Compound, Method, Remark, Valence-band offset (BaZrO3 minus LaAl0.25Sc0.75O3) [eV]
BaZrO3/LaAl0.25Sc0.75O3 heterostructure on a (001) SrTiO3 substrate, an ML model of a dielectric-dependent hybrid + SOC, this method failed a lab check, -0.41